Machine-learning estimates, not calculations

Task: estimate the ML-estimated r2SCAN+rVV10 result for a film of Ru(0001) on YSe(100).
Answer: W_sep 2.24 J/m²

Task: estimate the ML-estimated r2SCAN+rVV10 result for I4/mmm HfH2(101) on Pm-3m TiTc(100).
Answer: W_sep 3.78 J/m²

Task: estimate the ML-estimated r2SCAN+rVV10 result for Pm-3m LaPd3(100) on Fm-3m Au(110).
Answer: W_sep 3.13 J/m²

Task: estimate the ML-estimated r2SCAN+rVV10 result for Pm-3m ZrRu(110) on Fm-3m Rb2Se(110) (remark: this method failed a lab check: work of separation).
Answer: W_sep 0.99 J/m²

Task: estimate the ML-estimated r2SCAN+rVV10 result for a film of CuAu(110) on GeF2(011) (remark: this method failed a lab check: work of separation).
Answer: W_sep 0.52 J/m²

Task: estimate the ML-estimated r2SCAN+rVV10 result for a film of Mn2Au(001) on VRh3(100).
Answer: W_sep 4.22 J/m²

Task: estimate the ML-estimated r2SCAN+rVV10 result for a film of Mo2GaC(10-10) on YB12(110).
Answer: W_sep 2.65 J/m²

Task: estimate the ML-estimated r2SCAN+rVV10 result for a film of Ho2O3(110) on AlP(110).
Answer: W_sep 1.93 J/m²